Surrogate-model predictions for known or invented materials (not calculations):

melt-quenched amorphous 31.6Al2O3·60.5SiO2·7.9MgO | ML-r2SCAN (remark: a learned potential made the glass) | formation energy -3.00 eV/atom
melt-quenched amorphous 50TiO2·50SiO2 | ML-r2SCAN (remark: a learned potential made the glass) | formation energy -2.95 eV/atom
melt-quenched amorphous Ge6Sb18S76 | ML-r²SCAN+D3 (remark: a learned potential made the glass) | formation energy -0.08 eV/atom
amorphous Ge56Ta44 oxynitride with 18% N | ML-r2SCAN (remark: a learned potential made the glass) | formation energy -2.15 eV/atom